Learned estimates of DFT results for known or invented materials:

Zn2Sm (space group Imma); ML-r²SCAN; room-temperature resistivity 54 μΩ cm
Ni2Pt3Au (space group P4/mmm); ML-r²SCAN; room-temperature resistivity 7 μΩ cm
Co4ZrP2 (space group P42/mnm); ML-r²SCAN; room-temperature resistivity 67 μΩ cm
MgGaNb (space group P4/nmm); ML-r²SCAN; room-temperature resistivity 20 μΩ cm
Rh4Y3LaSr2 (space group C2/m); ML-PBEsol + spin-orbit coupling; room-temperature resistivity 47 μΩ cm
Ti6Hf2N7 (space group Fm-3m); ML-PBEsol; room-temperature resistivity 33 μΩ cm
NbCoB3 (space group Cmcm); ML-r²SCAN; room-temperature resistivity 15 μΩ cm
CdTi2C MAX phase; ML-r²SCAN; room-temperature resistivity 15 μΩ cm
Mn3Sb (space group Pm-3m); ML-PBEsol; room-temperature resistivity 43 μΩ cm
Zr3MgO (space group Pm-3m); ML-r²SCAN; room-temperature resistivity 50 μΩ cm
Cu2YGe2 (space group I4/mmm); ML-r²SCAN; room-temperature resistivity 13 μΩ cm
GaRu4C3 (space group P63/mmc); ML-r²SCAN; room-temperature resistivity 38 μΩ cm
Ga4Be16Rh3Os (space group P3m1); ML-r²SCAN; room-temperature resistivity 23 μΩ cm
Zn3AuBa4 (space group Pmm2); ML-PBEsol + spin-orbit coupling; room-temperature resistivity 90 μΩ cm
GaY (space group Pm-3m); ML-r²SCAN; room-temperature resistivity 32 μΩ cm
Ac5Nb8P8Rh35 (space group P4/mmm); ML-r²SCAN; room-temperature resistivity 60 μΩ cm
InHfSi2Se2 (space group Cmmm); ML-PBEsol; room-temperature resistivity 29 μΩ cm
CoIn11Ti2MgRb8 (space group P-4m2); ML-PBEsol; room-temperature resistivity 110 μΩ cm
SnPt2Tm (space group P63/mmc); ML-PBEsol; room-temperature resistivity 17 μΩ cm
Hf5Ge3N (space group P63/mcm); ML-r²SCAN; room-temperature resistivity 67 μΩ cm
Pd8Sm3Sb4 (space group Fm-3m); ML-r²SCAN; room-temperature resistivity 103 μΩ cm
In2Mg5Ba (space group Immm); ML-r²SCAN; room-temperature resistivity 23 μΩ cm
Ag4CuPd5 (space group P4/mmm); ML-PBEsol; room-temperature resistivity 3.3 μΩ cm
NbMn2Ta7S16 (space group P63/mmc); ML-r²SCAN; room-temperature resistivity 138 μΩ cm
BeHf6N4 (space group R-3m); ML-r²SCAN; room-temperature resistivity 50 μΩ cm
Ni6GaB2 (space group Immm); ML-PBEsol; room-temperature resistivity 28 μΩ cm
TiY2N3 (space group P-3m1); ML-r²SCAN; room-temperature resistivity 46 μΩ cm
ordered Sr0.75Ca0.25Al2 (space group R3m); ML-r²SCAN; room-temperature resistivity 20 μΩ cm
ZrSc3As4 (space group Cmmm); ML-r²SCAN; room-temperature resistivity 18 μΩ cm
Ag4Ca3Si4 (space group I-43m); ML-PBEsol + spin-orbit coupling; room-temperature resistivity 53 μΩ cm
RuSi (space group Immm); ML-r²SCAN; room-temperature resistivity 19 μΩ cm
Nb2MgN3 (space group P2/m); ML-r²SCAN; room-temperature resistivity 71 μΩ cm